# Estimates from a network trained on simulations for real and hypothetical materials (not simulated directly)

Calculations on rhombohedral UTe₇O₂₄ [R3̄] with ML-HSE06 yield an estimated E_gap of 3.14 eV.

With ML-r2SCAN+rVV10, we obtain for the interchange of one K atom and one Zn atom in monoclinic K₂PbZnO₄ (potassium lead zinc oxide) [P2/c] (charge: 0) a formation energy of a pair of neighbouring anti-site defects of 2.26 eV.